None of the values below was calculated or measured; each is a machine-learned estimate of what the named method would yield. Some random noise has been added.

The entry for the nearest-neighbour configuration of H substituting for Si and O occupying one Si site in SiGe records the surrogate HSE06 neutral complex binding energy as about 1.3 eV.
With the surrogate r2SCAN functional, the energy of segregation (dopant at the optimal interface site minus dopant in the semiconductor) for one W atom in an interstitial position at the interface that Si(001) forms with ScRh3 (remark: an idealized interface) works out to -2.8 eV.
Here the segregation energy (minimum dopant energy over interface sites minus its energy within the semiconductor) for the Ca5Ge3/Si(001) interface with one Ni atom in an interstitial position (remark: an idealized interface) is given by surrogate r2SCAN as -0.8 eV.
Within surrogate HSE06, the neutral-interstitial binding energy for the defect in Ge made by adding an extra Ni atom between lattice sites to the Sn4V cluster comes to 1.5 eV.
What does surrogate HSE06 give for the defect-defect binding energy of a defect pair in Ge with substitutional Ca on the Ge site next to substitutional Si on the Ge site (remark: all defects neutral)? 0.0 eV.
If you need the separation energy per unit area (after relaxation, impurity kept on the side that minimizes the energy) for Cu(001) on TaN-ended ε-Fe2N-type Ta2N(-12-11) with 6.9e14 atoms/cm² of H where the two meet (remark: this method has passed no lab check, and failed one on pairs that react), surrogate r2SCAN+rVV10 gives 2.6 J/m2.
Note on Nb(110) bonded to HfN(110) (rock salt structure) with 2.3 Cl atoms per square nanometre in between (remark: this method has passed no lab check, and failed one on pairs that react): interfacial work of separation with surrogate r2SCAN+rVV10 is 2.3 J/m2.
The binding energy (cost of moving the two defects far apart, all species neutral) for the P_Ge substitutional defect immediately neighbouring one Cl atom in an interstitial position in germanium, according to surrogate HSE06, is about 0.35 eV.
This section concerns the nearest-neighbour configuration of Cr at an interstitial site and the C_i defect in zinc-blende GaSb, whose pairing energy (isolated neutral defects minus neutral pair, positive if bound) in surrogate HSE06 is about 3.1 eV.
